The following values are all machine-learning estimates of the named functional's results, rather than calculations or measurements. Some random noise has been added.

Going by ML-estimated r²SCAN+rVV10, the relaxed adhesion energy (work per area to split the interface, minimized over which surface keeps the impurity) for Mo (110) on NbC (001) (rock salt type) with 3.0 boron atoms per square nanometre between them (remark: this method has passed no lab check, and failed one on pairs that react) should be about 3.49 J m-2.
The ML-estimated r2SCAN meta-GGA number for the interfacial work of separation (both surfaces relaxed, impurity retained by the one that binds it more strongly) of In (101) on MgF2 (110) (rutile type) with 14.2 atoms of fluorine per square nanometre between them (remark: not checked against measurements) is about 0.7 J m-2.
If you need the work of adhesion (energy per area to part the interface into relaxed surfaces, leaving the impurity where the energy is lower) for Mo (110) on V-terminated SrVO3 (001) (cubic perovskite type) with 10.3 atoms of boron per square nanometre where the two meet (remark: not checked against measurements), ML-estimated r2SCAN meta-GGA gives about 1.6 J m-2.
The ML-estimated r²SCAN+rVV10 relaxed separation energy per unit area for Ta2C (0001) (anti-CdI2 type) covered first with 9.8e14 boron atoms per square centimetre and then with Cr (110) (remark: this method has passed no lab check, and failed one on pairs that react) is 5.5 J m-2.
Using ML-estimated r²SCAN+rVV10, we find that the relaxed separation energy per unit area for a layer of TiN (001) on a substrate of Zr-terminated SrZrO3 (010) (orthorhombic perovskite type) with 4.5e14 atoms/cm² of sulfur sandwiched between them (remark: this method failed a lab check: a work of adhesion's change between two substrates) is 0.67 J m-2.
According to ML-estimated r²SCAN+rVV10, the separation energy per unit area (after relaxation, impurity kept on the side that minimizes the energy) for the W (110)-on-V-terminated V3Si (001) (A15 type) interface carrying 12.6 atoms of hydrogen per square nanometre (remark: this method has passed no lab check, and failed one on pairs that react) equals 3.3 J m-2.
For a system consisting of the Ni (001)/HfO2 (001) (baddeleyite structure) stack with 5.7 atoms/nm² of sulfur between the layers (remark: this method failed a lab check: a work of adhesion's change between two substrates), the ML-estimated r²SCAN+rVV10 interfacial work of separation is 0.4 J m-2.
In the case of the Os (0001)/Nb2O5 (111) (B-type pentoxide type) interface with 1/4 ML of oxygen (remark: not checked against measurements), the relaxed work of separation (cost per unit area of detaching the film, with the impurity on the more favourable face) from ML-estimated r2SCAN meta-GGA is about 1.0 J m-2.
The ML-estimated r²SCAN+rVV10 number for the work of separation after relaxation of an interface holding 7.5e14 atoms/cm² of chlorine between Pd (001) and Sr-terminated SrHfO3 (101) (orthorhombic perovskite type) (remark: this method failed a lab check: a work of adhesion's change between two substrates) is 0.9 J m-2.
The ML-estimated r²SCAN+rVV10 data give the relaxed work of adhesion for a layer of Mg (0001) on a substrate of TiC (001) (rock salt type) with 8.8 atoms/nm² of fluorine sandwiched between them (remark: this method has passed no lab check, and failed one on pairs that react) as 1.4 J m-2.
If you need the relaxed separation energy per unit area for Au (111) on VB (101) (CrB type) with hydrogen at a coverage of 0.78 ML between them (remark: not checked against measurements), ML-estimated r2SCAN meta-GGA gives 0.87 J m-2.
Using ML-estimated r2SCAN meta-GGA, we find that the impurity-modified work of separation for an overlayer of Mg (0001) on MoB2 (10-14) (rhombohedral MoB2 type) with 5.1e14 titanium atoms per square centimetre at the buried interface (remark: not checked against measurements) is about 2.3 J m-2.
